A fitted model's guesses for materials that may not exist (not calculations).

- Zr2B in R-3m, #166: ML-DFT (r2SCAN) electrical resistivity at 300 K 41.4 micro-ohm cm
- MnSi2PtRhC in Pmm2, #25: ML-PBEsol + spin-orbit coupling electrical resistivity at 300 K 47 micro-ohm cm
- Y2PtAg3 in Pmm2: ML-PBEsol + spin-orbit coupling electrical resistivity at 300 K 24.0 micro-ohm cm
- TiCo3Ge2As3 in Pnma, #62: ML-DFT (r2SCAN) electrical resistivity at 300 K 57 micro-ohm cm